Rough figures, taken from calculations and perturbed at random

Task: estimate the approximate HSE06 result for the P_Si-O_i complex in silicon.
Answer: binding energy of the complex formed via P_Si(+1) + O_i(0) → P_Si–O_i(+1) 0.4 eV

Q: What does approximate HSE06 give for the 1NN complex of substitutional Sc on the Hf site with the Cu interstitial in m-HfO2?
A: The fixed-charge binding energy for Sc_Hf(-1) + Cu_i(+2) → Sc_Hf–Cu_i(+1) is 1.32 eV.

Task: estimate the approximate HSE06 result for the nearest-neighbour configuration of substitutional Li on the Ga site and a vacancy left by a missing O atom in beta-Ga2O3.
Answer: complex binding energy for total charge +1 1.98 eV